Ba2YNbO6 (space group I4/m, No. 87) | ML-r²SCAN | CBM effective mass 0.76 m0
KPuSe2 (space group R-3m) | ML-r2SCAN+rVV10 | CBM effective mass 10.1 m0
Cs4Re6S13 (space group C2/c, No. 15), carriers: electrons | ML-HSE06 with spin-orbit coupling where it matters, over all directions | CBM effective mass 2.64 m0
Si(SeO4)2 (space group Pnnm) | ML-HSE06 with spin-orbit coupling where it matters, over all directions | CBM effective mass 0.56 m0
C11H15N3O7 (space group P-1) | ML-r²SCAN | CBM effective mass 9.1 m0
RbK2VSe3S (space group Pnma) | ML-r2SCAN, without spin-orbit coupling, over all directions | CBM effective mass 2.71 m0
Tl3OsCl7 (space group Cm, No. 8) | ML-r2SCAN+rVV10 | CBM effective mass 7.8 m0
Ba5Na11Sr4BiAs10 (space group Immm, No. 71) | ML-r2SCAN+rVV10 | CBM effective mass 0.54 m0
ordered TlSr0.5Ca0.5Cl3 (space group R-3, No. 148) | ML-r2SCAN+rVV10 | CBM effective mass 0.81 m0
Sr2Sn2CuFeO6 (space group Pmc21, No. 26) | ML-r2SCAN+U | CBM effective mass 0.83 m0
Ca2TlO3Br (space group P4/nmm) | ML-r²SCAN | CBM effective mass 0.39 m0
CaMgPHI10 (space group P-1, No. 2) | ML-r2SCAN+rVV10 | CBM effective mass 1.65 m0